{"compound": "amorphous bismuth-arsenic-tellurium-selenium (8 at.% Bi, 28 at.% As, 39 at.% Te and 25 at.% Se)", "method": "ML-r2SCAN+rVV10", "remark": "a learned potential made the glass", "formation energy E_f [eV atom⁻¹]": 0.0}
{"compound": "tetragonal O11Ru2ScSr6", "space_group": "No. 141", "method": "ML-r2SCAN meta-GGA", "G-modulus [GPa]": 68}